Estimates, from a fitted model

For each compound: ML-estimated volume per atom [Å³/atom]; ML-estimated formation enthalpy [eV per atom]; ML-estimated Debye temperature Θ_D [kelvin]; ML-estimated melting point T_m [kelvin]
K<sub>2</sub>Mo<sub>3</sub>SO<sub>13</sub>, 15.11 -2.0 284 870
Ba<sub>3</sub>Ge<sub>2</sub>O<sub>2</sub>, 26.4 -1.9 228 1400
Tm<sub>2</sub>SrB<sub>4</sub>O<sub>10</sub>, 10.78 -3.3 516 1700
GdTe6SbMo, 29.5 -0.50 167 1100
Bi<sub>2</sub>Nd<sub>3</sub>HS<sub>8</sub>, 22.3 -1.4 233 1300
CaZnCl<sub>4</sub>, 25.8 -2.1 216 750
Na<sub>2</sub>Yb<sub>2</sub>B<sub>2</sub>WO<sub>10</sub>, 11.60 -2.9 424 1700
CdZnSnO4, 12.31 -1.7 389 1700
La<sub>4</sub>MnNaO<sub>8</sub>, 14.46 -3.3 371 2000
SmMoO4Cl, 17.26 -2.7 299 1500
NaCoAsO<sub>4</sub>, 13.01 -1.7 382 1300
CsNa<sub>2</sub>Gd<sub>4</sub>Y<sub>5</sub>O<sub>15</sub>, 14.89 -3.5 407 2200
Al<sub>2</sub>HfO<sub>5</sub>, 10.72 -3.6 600 2300
VIH<sub>6</sub>Ta<sub>2</sub>NO<sub>5</sub>, 12.02 -1.4 290 1000
Tb<sub>5</sub>Ti<sub>9</sub>C<sub>2</sub>, 20.1 -0.27 303 1600
VSbI<sub>3</sub>F<sub>11</sub>, 19.86 -2.0 155 410
Cu<sub>5</sub>VO<sub>8</sub>, 11.51 -1.2 386 1300
CaNi<sub>3</sub>Ti<sub>4</sub>RuO<sub>14</sub>, 10.16 -2.5 620 1800
Cu<sub>2</sub>AgSb, 16.10 -0.01 211 930
SmOs<sub>2</sub> (Fd-3m, #227), 18.28 -0.20 229 2300
Zn<sub>7</sub>Ru<sub>9</sub>Pb<sub>8</sub>, 17.91 0.06 243 1100
LiNiAgPO<sub>4</sub>F, 11.14 -2.0 391 1200
Gd<sub>6</sub>TeO<sub>12</sub>, 14.01 -3.4 408 2400
Ag<sub>2</sub>P<sub>3</sub>, 18.96 -0.06 265 1000